# Learned estimates of DFT results for known or invented materials

Q: What does ML-r2SCAN meta-GGA give for hexagonal intermetallic Al3AuIn3Sn2 (space group P-62m)?
A: The CIELAB lightness L* is 92.0.

Task: estimate the ML-r2SCAN meta-GGA result for monoclinic intermetallic PdAuSn4 (space group P21/c).
Answer: CIELAB lightness L* 87.6

Q: What does ML-r2SCAN meta-GGA give for orthorhombic intermetallic Ga2HfRh (space group Cmcm)?
A: The CIELAB lightness L* is 76.7.

Task: estimate the ML-r2SCAN meta-GGA result for tetragonal intermetallic Ba2Ni3GaAl4 (space group P-4m2).
Answer: CIELAB lightness L* 80.0

Task: estimate the ML-r2SCAN meta-GGA result for trigonal intermetallic NbZn11Ga14 (space group P3m1).
Answer: CIELAB lightness L* 90.2

Q: What does ML-r2SCAN meta-GGA give for tetragonal intermetallic La2Ir3PtGa4 (space group P-4m2)?
A: The CIELAB lightness L* is 77.8.

Task: estimate the ML-r2SCAN meta-GGA result for orthorhombic intermetallic LaGa2Sc (space group Cmcm).
Answer: CIELAB lightness L* 77.2

Task: estimate the ML-r2SCAN meta-GGA result for cubic intermetallic W2NbAl (space group Fm-3m).
Answer: CIELAB lightness L* 78.4

Q: What does ML-r2SCAN meta-GGA give for tetragonal intermetallic Ga4IrRh (space group I422)?
A: The CIELAB lightness L* is 74.0.

Task: estimate the ML-r2SCAN meta-GGA result for tetragonal Ta6Ge6MoPt10 (space group P4/mmm).
Answer: CIELAB lightness L* 78.1

Q: What does ML-r2SCAN meta-GGA give for orthorhombic intermetallic Hf6TaSn5 (space group Cmmm)?
A: The CIELAB lightness L* is 76.3.

Q: What does ML-r2SCAN meta-GGA give for MgPdAl2 (space group Cmcm)?
A: The CIELAB lightness L* is 79.6.

Task: estimate the ML-r2SCAN meta-GGA result for tetragonal intermetallic YHf2Mo (space group P4/mmm).
Answer: CIELAB lightness L* 74.7

Task: estimate the ML-r2SCAN meta-GGA result for rhombohedral intermetallic Ta7Os5 (space group R3m).
Answer: CIELAB lightness L* 80.0

Task: estimate the ML-r2SCAN+rVV10 result for Ba3Pa3Al3In31Sb32Au4 (space group I-4m2).
Answer: CIELAB lightness L* 76.7

Task: estimate the ML-r2SCAN meta-GGA result for orthorhombic CuAgPd7Se (copper silver palladium selenide) (space group Cmcm).
Answer: CIELAB lightness L* 81.1

Task: estimate the ML-r2SCAN meta-GGA result for monoclinic intermetallic Ba3CaZn4 (space group P2/m).
Answer: CIELAB lightness L* 81.0

Q: What does ML-r2SCAN meta-GGA give for rhombohedral intermetallic Ti2WRh9 (space group R3m)?
A: The CIELAB lightness L* is 85.3.

Q: What does ML-r2SCAN meta-GGA give for Sc3Mn3AlGa2 (space group Cm)?
A: The CIELAB lightness L* is 77.0.

Task: estimate the ML-r2SCAN meta-GGA result for cubic intermetallic W7Zr (space group Im-3m).
Answer: CIELAB lightness L* 79.5

Task: estimate the ML-r2SCAN meta-GGA result for orthorhombic Mg9Zr2Zn3Ga3Pd6 (space group Cmm2).
Answer: CIELAB lightness L* 82.7

Task: estimate the ML-r2SCAN meta-GGA result for rhombohedral intermetallic Zn4RuCu2In (space group R-3m).
Answer: CIELAB lightness L* 79.7

Q: What does ML-r2SCAN meta-GGA give for cubic intermetallic Y3Zn4Pt5Au3 (space group Pm-3m)?
A: The CIELAB lightness L* is 79.4.

Q: What does ML-r2SCAN meta-GGA give for orthorhombic YLu3Ti6Ni3Ru3 (space group Pnma)?
A: The CIELAB lightness L* is 77.9.

Q: What does ML-r2SCAN meta-GGA give for cubic intermetallic Ti2HfGa (space group Fm-3m)?
A: The CIELAB lightness L* is 78.3.

Task: estimate the ML-r2SCAN meta-GGA result for monoclinic intermetallic CuBa2In (space group P21/m).
Answer: CIELAB lightness L* 74.5

Q: What does ML-r2SCAN meta-GGA give for Ca2Ni3CuGe4 (space group P-4m2)?
A: The CIELAB lightness L* is 79.2.

Task: estimate the ML-r2SCAN+rVV10 result for SnTeO (space group Pnma).
Answer: CIELAB lightness L* 67.4

Q: What does ML-r2SCAN meta-GGA give for orthorhombic La4Tl3Zn2In2Si3 (space group Amm2)?
A: The CIELAB lightness L* is 80.5.

Q: What does ML-r2SCAN meta-GGA give for tetragonal YHf2Mn4Co8Ge3P4 (space group I4/mmm)?
A: The CIELAB lightness L* is 75.1.

Task: estimate the ML-r2SCAN meta-GGA result for orthorhombic intermetallic MnCo4Ga3 (space group Pmmm).
Answer: CIELAB lightness L* 74.9

Q: What does ML-r2SCAN meta-GGA give for orthorhombic SiIn4Sn (space group Fddd)?
A: The CIELAB lightness L* is 91.0.